Machine-learning estimates, not calculations

{"formula": "Zr(10-11)/Sn(110)", "xc": "ML-estimated r2SCAN+rVV10", "interface separation energy [J/m2]": 2.85}
{"formula": "ZrRu(111)/TlI(001)", "xc": "ML-estimated r2SCAN+rVV10", "remark": "this method failed a lab check: work of separation", "interface separation energy [J/m2]": 1.63}
{"formula": "Mo(100)/MgTi2O5(110)", "xc": "ML-estimated r2SCAN+rVV10", "remark": "this method failed a lab check: work of separation", "interface separation energy [J/m2]": 2.07}
{"formula": "TaB2(0001)/Gd2BiO2(001)", "xc": "ML-estimated r2SCAN+rVV10", "interface separation energy [J/m2]": 3.06}
{"formula": "P63/mmc RhTe(10-11) on P63/mmc Ta2AlC(0001)", "xc": "ML-estimated r2SCAN+rVV10", "interface separation energy [J/m2]": 3.85}
{"formula": "R-3m TlSbTe2(0001) on F-43m ZnTe(111)A", "xc": "ML-estimated r2SCAN+rVV10", "interface separation energy [J/m2]": 0.3}
{"formula": "CuSe2(010)/monoclinic MoO2(100)", "xc": "ML-estimated r2SCAN+rVV10", "interface separation energy [J/m2]": 1.06}
{"formula": "Ir(001) on Sn-ended SrSnO3(010) (orthorhombic perovskite structure)", "xc": "ML-estimated r2SCAN+rVV10", "remark": "this method failed a lab check: a work of adhesion's change between two substrates", "work of interfacial separation per unit area [J/m2]": 2.39}
{"formula": "CoSi(100)/Ta3B2(110)", "xc": "ML-estimated r2SCAN+rVV10", "interface separation energy [J/m2]": 4.4}
{"formula": "PrH2(110)/YGe3(021)", "xc": "ML-estimated r2SCAN+rVV10", "interface separation energy [J/m2]": 1.58}
{"formula": "PrB6(111)/MgNb2O6(100)", "xc": "ML-estimated r2SCAN+rVV10", "remark": "this method failed a lab check: work of separation", "interface separation energy [J/m2]": 0.98}
{"formula": "DyH2(110)/Co2Si(100)", "xc": "ML-estimated r2SCAN+rVV10", "interface separation energy [J/m2]": 3}
{"formula": "P3121 Se(10-10) on I41/amd HfSiO4(110)", "xc": "ML-estimated r2SCAN+rVV10", "interface separation energy [J/m2]": 0.27}
{"formula": "GdScO3(100)/Bi2Al4O9(010)", "xc": "ML-estimated r2SCAN+rVV10", "interface separation energy [J/m2]": 0.84}
{"formula": "TaB2(10-11)/cubic HfO2(111)", "xc": "ML-estimated r2SCAN+rVV10", "remark": "this method failed a lab check: work of separation", "interface separation energy [J/m2]": 0.99}
{"formula": "Cmcm YGe(111) on I-42d AgAlTe2(101)", "xc": "ML-estimated r2SCAN+rVV10", "remark": "this method failed a lab check: work of separation", "interface separation energy [J/m2]": 0.99}
{"formula": "hexagonal Co(10-10)/MgAl2Se4(0001)", "xc": "ML-estimated r2SCAN+rVV10", "remark": "this method failed a lab check: work of separation", "interface separation energy [J/m2]": 0.51}
{"formula": "Ir(110)/CuGaO2(01-12)", "xc": "ML-estimated r2SCAN+rVV10", "remark": "this method failed a lab check: work of separation", "interface separation energy [J/m2]": 2.05}
{"formula": "AuSn(10-10)/CsH(100)", "xc": "ML-estimated r2SCAN+rVV10", "remark": "this method failed a lab check: work of separation", "interface separation energy [J/m2]": 0.66}
{"formula": "Fd-3m YIr2(111) on P-6m2 GaSe(0001)", "xc": "ML-estimated r2SCAN+rVV10", "remark": "this method failed a lab check: work of separation", "interface separation energy [J/m2]": 1.47}
{"formula": "P6322 Ni3N(10-11) on P6/mmm BaAg5(10-10)", "xc": "ML-estimated r2SCAN+rVV10", "interface separation energy [J/m2]": 2.48}
{"formula": "LuNbO4(010)/LiI(111)", "xc": "ML-estimated r2SCAN+rVV10", "interface separation energy [J/m2]": 0.46}
{"formula": "body-centered cubic W(111)/TmIn3(100)", "xc": "ML-estimated r2SCAN+rVV10", "interface separation energy [J/m2]": 3.21}
{"formula": "NbPd3(001)/Ho2O2Se(01-11)", "xc": "ML-estimated r2SCAN+rVV10", "remark": "this method failed a lab check: work of separation", "interface separation energy [J/m2]": 2.13}